crystal  space group  case  functional  remark  result
β-(Al₀.₃₇₅Ga₀.₆₂₅)₂O₃/β-(Al₀.₇₅In₀.₂₅)₂O₃ heterojunction (substrate: β-Ga₂O₃(−201))  -  -  an ML model of a dielectric-dependent hybrid with spin–orbit coupling  this method failed a lab check  hole barrier from the first layer into the second -0.1 eV
InAs0.75P0.25/Al0.0625Ga0.9375Sb on In0.5625Al0.0625Ga0.375As(001)  -  -  ML-HSE06 with spin–orbit coupling  this method failed a lab check  electron barrier from the first layer into the second 0.9 eV
platinum(001) bonded to strontium orthotitanate (001)  -  -  ML-r²SCAN+rVV10 with HSE06 band edges  -  electron barrier 1.0 eV
orthorhombic BaY₃F₁₁  Pmma, orthorhombic  -  ML-DFT-r2SCAN  -  mean electron effective mass 1.4 m_e
amorphous Y₀.₅₃Si₀.₄₇O₀.₇₈N₀.₆₄  -  -  ML-r²SCAN with HSE06's shift  a learned potential made the glass; this method failed a lab check  estimated Tauc gap 4.2 eV
rhombohedral CePa₂O₇  R-3m, rhombohedral  -  ML-r²SCAN, quasi-harmonic to first order  -  mean linear thermal expansion at 300 K by r2SCAN 9 10⁻⁶/K
monoclinic NiIn  Pm, monoclinic  Ni/In site exchange, charge: 0  ML-DFT-r2SCAN  -  energy to exchange two nearby atoms 1.9 eV
InGaSb (18.75% In)/InGaAs (31.25% In) heterojunction (substrate: GaSb(001))  -  -  ML-HSE06 with spin–orbit coupling  this method failed a lab check  hole barrier from the first layer into the second 0.4 eV